Machine-learning estimates, not calculations

1. silicon, Si interstitial as a nearest neighbour of an interstitial Co atom: surrogate HSE06 (remark: shallow levels aren't counted) +1/0 thermodynamic level (from VBM) 0.56 eV